Machine-learning estimates for known or invented materials.

IrMg₃Ge(021) surface in Cmcm, no. 63 was studied in ML-DFT (PBEsol), where its vacuum work function equals 3.37 eV.
Within ML-r2SCAN meta-GGA, PbRhBiCaBa in P-3m1, no. 164 is found to have a rigidity modulus of 20.4 GPa.
the junction between Ge₁₋ₓSnₓ (x = 0.0625) and Si₁₋ₓGeₓ (x = 0.5625), coherently strained to (001)-oriented GaAs was studied in ML-HSE06 with spin–orbit coupling (remark: this method failed a lab check), where its CBO (Si₀.₄₃₇₅Ge₀.₅₆₂₅ − Ge₀.₉₃₇₅Sn₀.₀₆₂₅) equals -0.15 eV.
Within ML-HSE06 hybrid DFT, Au₂SrBa₄O₈ in I4/mmm, no. 139 is found to have a predicted band gap E_g of 2.73 eV.